Surrogate-model predictions

{"compound": "Ti3Al(10-10) on top of NbIr(101)", "method": "surrogate r2SCAN+rVV10", "work of separation [J/m²]": 4.95}
{"compound": "PdGa(100) on top of V2AlC(0001)", "method": "surrogate r2SCAN+rVV10", "work of separation [J/m²]": 3.81}
{"compound": "AuSn(0001) on top of ZrSi2(010)", "method": "surrogate r2SCAN+rVV10", "work of separation [J/m²]": 2.88}
{"compound": "R-3c LaAlO3(01-12) on Fm-3m Cs2SnCl6(100)", "method": "surrogate r2SCAN+rVV10", "work of separation [J/m²]": 0.37}
{"compound": "wurtzite-type GaN(10−10)/Li(110) interface", "method": "surrogate r2SCAN+rVV10", "remark": "this method failed its lab check", "work of separation [J/m²]": 1.83}
{"compound": "Nb(110) on top of Ni3Sn4(100)", "method": "surrogate r2SCAN+rVV10", "work of separation [J/m²]": 3.37}
{"compound": "P6/mmm NbAu2(11-20) on Immm V3B4(110)", "method": "surrogate r2SCAN+rVV10", "work of separation [J/m²]": 3.92}
{"compound": "Ag(111) on top of ZrMo2(110)", "method": "surrogate r2SCAN+rVV10", "work of separation [J/m²]": 2.83}
{"compound": "TiSb2(101) on top of SrBi2Ta2O9(100)", "method": "surrogate r2SCAN+rVV10", "remark": "this method failed a lab check: work of separation", "work of separation [J/m²]": 1.6}
{"compound": "LiPb(10-11) on top of Pd2Ge(11-21)", "method": "surrogate r2SCAN+rVV10", "work of separation [J/m²]": 1.71}
{"compound": "Na2S(111) on top of Ga2Se3(010)", "method": "surrogate r2SCAN+rVV10", "work of separation [J/m²]": 0.53}
{"compound": "Pm-3m RbMnF3(100) on P4/nmm LaOF(100)", "method": "surrogate r2SCAN+rVV10", "work of separation [J/m²]": 1.02}
{"compound": "Y2C3(110) on top of CuS2(110)", "method": "surrogate r2SCAN+rVV10", "work of separation [J/m²]": 3.25}
{"compound": "Pt2Ge(10-11) on top of SrTl(110)", "method": "surrogate r2SCAN+rVV10", "work of separation [J/m²]": 2.58}
{"compound": "Ia-3 Pr2O3(100) on I41/a SrZnF4(001)", "method": "surrogate r2SCAN+rVV10", "work of separation [J/m²]": 1.06}
{"compound": "P21212 Pd7Se4(010) on P-3m1 SrMg2As2(10-11)", "method": "surrogate r2SCAN+rVV10", "remark": "this method failed a lab check: work of separation", "work of separation [J/m²]": 1.55}
{"compound": "Pm-3m HoTl(110) on Ia-3 Lu2O3(110)", "method": "surrogate r2SCAN+rVV10", "remark": "this method failed a lab check: work of separation", "work of separation [J/m²]": 2}
{"compound": "P63/mmc Er(10-10) on F-43m ZnS(110)", "method": "surrogate r2SCAN+rVV10", "remark": "this method failed a lab check: work of separation", "work of separation [J/m²]": 2.04}
{"compound": "CoSn2(110) on top of MoC(10-10)", "method": "surrogate r2SCAN+rVV10", "work of separation [J/m²]": 2.99}
{"compound": "TiO2(100) [P4_2/mnm] on top of rhombohedral LaAlO3(10-14)", "method": "surrogate r2SCAN+rVV10", "work of separation [J/m²]": 2.39}
{"compound": "Nb5Si3(110) on top of Hf(10-11)", "method": "surrogate r2SCAN+rVV10", "work of separation [J/m²]": 4.04}
{"compound": "Pd(100) on top of YB4(001)", "method": "surrogate r2SCAN+rVV10", "work of separation [J/m²]": 3.94}
{"compound": "ThTe(110) on top of Mo5Ge3(101)", "method": "surrogate r2SCAN+rVV10", "work of separation [J/m²]": 2.56}
{"compound": "SnSb2Te4(0001) on top of Rb2Te(111)", "method": "surrogate r2SCAN+rVV10", "work of separation [J/m²]": 0.22}